Estimates, from a fitted model

Specification: ML-estimated static dielectric constant ε(0) of Sr3CoO4, 14.9

The ML-estimated static dielectric constant characteristic of La3Ca4GdO10 is 24.

Input parameters for NaSb0.51V0.49O3: ML-estimated static dielectric constant ε(0) = 6.5

> what's the room-temperature ML-estimated static relative permittivity of CsNdTa2O7?
55